* ZnS (P63mc, #186), S_Zn center: ML-DD-RSH-CAM (remark: further charges may be stable) (0/-) defect level above the top of the valence band 2.54 eV
* tetragonal KGa3(112)/cubic RbHgF3(110) junction: ML-r2SCAN+rVV10 with HSE06 band edges valence band offset of KGa3 with respect to RbHgF3 1.99 eV
* La2O3 (Ia-3, #206): ML-r2SCANh static dielectric constant ε0 16.6
* GaBiHf (P-6m2, #187): ML-optB86b-vdW formation energy per atom -0.15 eV atom⁻¹
* CaTiO3 (Pnma), interstitial H: an ML model of the study of a defect (r2SCAN, against HSE06's band edges) (remark: further charges may be stable) defect formation enthalpy at mid-gap EF under the growth conditions most favourable to the defect 0.11 eV
* Au4Cu5 (I-42m, #121), (114) face: ML-r²SCAN surface formation energy 1.19 J/m²
* KSb0.25Nb0.75O3/KNbO3 heterojunction (substrate: Sr0.5Pb0.5Hf0.75Ti0.25O3(001)): an ML model of a dielectric-dependent hybrid with spin–orbit coupling (remark: this method failed a lab check) valence band offset of KNb0.75Sb0.25O3 with respect to KNbO3 -0.21 eV
* hexagonal SrAs(10-10)/α-Bi2Ti4O11(201) junction: ML-r2SCAN+rVV10 with HSE06 band edges valence band offset of SrAs with respect to Bi2Ti4O11 2.86 eV
* rhombohedral ZnPtF6(01-12)/rhombohedral RbYS2(0001) junction: ML-r2SCAN+rVV10 with HSE06 band edges valence band offset of ZnPtF6 with respect to RbYS2 -3.16 eV
* tetragonal HgCdTe2(100) [zincblende (110)]/monoclinic Ba3As14(001) junction: ML-r2SCAN+rVV10 with HSE06 band edges valence band offset of HgCdTe2 with respect to Ba3As14 0.64 eV
* Ge4O5 (P21, #4): ML-r2SCAN+rVV10 electron effective mass m* 0.94 m_0
* Cr2Nb7GeN (P-3m1, #164): ML-r²SCAN bulk elastic modulus 190 GPa